{"compound": "glassy aluminum-iron-barium-tungsten (39 at.% Al, 38 at.% Fe, 15 at.% Ba and 8 at.% W)", "method": "ML-r2SCAN", "remark": "a learned potential made the glass", "mass density [g cm⁻³]": 5.44}